DyNi12Ta6 (R-3m); ML-r2SCAN; shear modulus G: 88 GPa
MoPt2Si3/GaN (10-10); ML-r2SCAN with HSE06 band edges (remark: this method failed a lab check); electron barrier height: 0.76 eV
monoclinic NaIn4Cu2AgS8 (Pc); ML-r2SCAN; total (electronic + ionic) dielectric constant: 10.6
Ta2N (0001) [P-31m]/BiPO4 (10-10) [P3121] contact; ML-r2SCAN+rVV10 with HSE06 band edges (remark: this method failed a lab check); electron barrier height: 2.02 eV
amorphous Zr57Pb23Ti20 oxide; ML-r2SCAN+rVV10 (remark: a learned potential made the glass); formation energy relative to the pure elements: -3.19 eV atom⁻¹
monoclinic GeO2 (germanium dioxide) (C2/c), (22-1) surface plane; ML-r2SCAN; ionization potential (IP): 8.19 eV
cubic Sr4Sb3VO12(111) surface (Im-3m); ML-r2SCAN; work function Φ: 3.29 eV
tetragonal CuFeO2 (cuprous ferrite) (I-42d); ML-r2SCAN; optical dielectric constant: 9.9